Machine-learning estimates for materials that may not exist

ML-RPBE predicts that the (0001) face of nickel indium tin sulfide Ni3InSnS2 [R-3m] has an O adsorption energy (RPBE) of 1.25 eV.
ML-RPBE gives the (10-14) face of cesium dysprosium selenide CsDySe2 [R-3m] an O adsorption energy (RPBE) of 1.28 eV.
an ML model of the study of adsorption in HSE06 (starting from r²SCAN's structures) predicts that the (031) face of Sc6PtCu2 intermetallic [Immm] has a HSE06 ΔE_ads(S) of -3.88 eV.
an ML model of the study of adsorption in HSE06+D4 (starting from r²SCAN+rVV10's structures) predicts that the (100) face of ScRh5Ga4 intermetallic [P4/mmm] has a HSE06-D4 Ead of H of -0.84 eV.
ML-r2SCAN gives the (101) face of Zr3Ru2Ir intermetallic [P4/mmm] an adsorption energy E_ads of S at the r2SCAN level of -3.25 eV.
ML-RPBE predicts that the Sr6Mn3Co4MoPt2(103) surface [P-4m2] has a CH3 adsorption energy (RPBE) of 0.37 eV.
ML-r2SCAN predicts that the Pt5GeAs(001) surface [P4/mmm] has an adsorption energy E_ads of O at the r2SCAN level of 1.29 eV.
ML-r2SCAN gives the (10-1) face of Ag3CdSc intermetallic [P2_1/m] an adsorption energy E_ads of H at the r2SCAN level of -0.24 eV.
ML-RPBE predicts that the (01-12) face of Mn3NbSnPd14 intermetallic [R3] has a C adsorption energy (RPBE) of 2.54 eV.
ML-r2SCAN predicts that the (201) surface of Co2Ir [Pnma] has a H2O adsorption energy (r2SCAN) of -0.59 eV.
an ML model of the study of adsorption in HSE06+D4 (starting from r²SCAN's structures) gives the (20-1) face of hafnium tin sulfide Hf3Sn2S8 [C2/m] a CO adsorption energy (HSE06+D4) of -0.52 eV.
ML-RPBE gives the (001) surface of SrGe5 [Imma] a S adsorption energy (RPBE) of -1.02 eV.